Output of a DFT surrogate (not calculations)

When antisite germanium on the aluminum sublattice (GeAl) in CuAlGeS₄ (I-4, no. 82) (growth conditions giving the lowest defect formation energy) is calculated with ML-r²SCAN with HSE06 band edges (remark: further charges may be stable), the midgap formation energy is 0.52 eV.

We ran an ML model of the study of a defect (r²SCAN+rVV10, against HSE06's band edges) on the hydrogen interstitial (Hᵢ) in MoTe₂O₇ (P-1, no. 2) (remark: further charges may be stable) and found that its defect formation energy (DFE) with E_F at the center of the band gap, under defect-favoring growth conditions is 0.02 eV.

When the hydrogen interstitial (Hᵢ) in CdZn₂BeTe₄ (I-42m, no. 121) is calculated with an ML model of the study of a defect (r²SCAN+rVV10, against HSE06's band edges) (remark: further charges may be stable), the defect formation energy (DFE) with E_F at the center of the band gap, under defect-favoring growth conditions is 1.84 eV.

We ran ML-r²SCAN with HSE06 band edges on substitutional copper on the aluminum site (CuAl) in SrCaAl₄O₈ (Imm2, no. 44) (growth conditions giving the lowest defect formation energy) (remark: further charges may be stable) and found that its midgap formation energy is 1.06 eV.